Rough figures, taken from calculations and perturbed at random

compound; symmetry; system; functional; remark; result
zinc-blende ZnS; F-43m; H interstitial immediately neighbouring substitutional Al on the Zn site; approximate HSE06; -; binding energy of the neutral pair 2.69 eV
bixbyite In2O3; -; Mg-on-In substitution adjacent to Sn at a site normally held by In; approximate HSE06; -; +1/0 level relative to the VBM -0.07 eV
HfO2; Pca21; single H interstitial in the first coordination shell of Y substituting for Hf; approximate HSE06; -; binding energy (positive if they attract) (Y_Hf(0) + H_i(+1) → Y_Hf–H_i(+1)) -0.04 eV
low quartz (SiO2); -; B_Si-C_O complex; approximate HSE06; -; binding energy (positive if they attract) (between neutral defects) 3.33 eV
Ga2O3; C2/m; Si_Ga–V_Ga pair carrying total charge -2, β-phase; approximate r2SCAN; r2SCAN's barrier changed by +0.40 eV from the smaller supercell to the larger, so it may not be converged in the cell's size; energy barrier for diffusion (excluding formation) (within the (1 0 0) plane) 3.3 eV
zircon, ZrSiO4; -; La on Zr's site next to a vacancy of O; approximate HSE06; -; binding energy (positive if they attract) (La_Zr(-1) + v_O(0) → La_Zr–v_O(-1)) 0.56 eV
4H-SiC; -; Ge_Si-P_C complex; approximate HSE06; -; Fermi-level-dependent binding energy at the conduction band's bottom -0.13 eV
ZrN; Fm-3m; vacancy-mediated As diffusion, rock-salt, on N's site, paired with a vacancy of N; approximate r2SCAN; -; migration barrier (in all three dimensions) 3.18 eV
β-Si3N4; -; interstitial As atom, q = -1; approximate r2SCAN; -; kinetic barrier to long-range diffusion (along [0 0 1]) 0.84 eV
orthorhombic Si2N2O; -; Fe atom at an interstitial site in the +2 charge state, unpaired electrons: 4; approximate r2SCAN; -; migration enthalpy (along [0 0 1]) 0.24 eV
In0.5Ga0.5As, with In and Ga in alternate (001) planes (the real alloy is mostly random); -; 0 state of diffusing He interstitials; approximate r2SCAN; -; migration energy (within the (0 0 1) plane) 0.46 eV
diamond cubic Si; Fd-3m; nearest-neighbour configuration of the Au_Si substitutional defect and the Se_Si substitutional defect; approximate HSE06; -; distance of the +1/0 level below the conduction band 0.51 eV
romarchite (SnO); -; K on Sn's site next to a vacancy of Sn; approximate HSE06; -; binding energy with the Fermi level at the conduction band's bottom -0.25 eV
2H-MoS2; -; vacancy of Mo next to interstitial H; approximate HSE06; -; thermodynamic charge transition level (0/-1) from the valence band 0.78 eV
zinc-blende GaP; -; vacant Ga site paired with the Si_Ga substitutional defect at nearest-neighbour distance; approximate HSE06; "Si_Ga–v_Ga can rearrange into a lower defect; v_Ga can rearrange into a lower defect"; defect-pair binding energy for Si_Ga(+1) + v_Ga(-3) → Si_Ga–v_Ga(-2) 1.31 eV
hexagonal La2O3; P-3m1; Ge_La substitutional defect as a nearest neighbour of Ge occupying one La site; approximate HSE06; "some electrons of Ge_La–Ge_La(-4) may be the host's own; Ge_La–Ge_La(-4) may not be converged; the host may rearrange around Ge_La–Ge_La(-4)"; binding energy of the complex formed via Ge_La(-3) + Ge_La(-1) → Ge_La–Ge_La(-4) 0.21 eV